A fitted model's guesses.

Q: What does an ML model of the study of a defect (r2SCAN, against HSE06's band edges) give for an arsenic dopant on a silicon site in SiC in R3m, No. 160 (remark: further charges may be stable)?
A: The ΔEf of the defect at midgap under optimal growth conditions for its formation is 1.51 eV.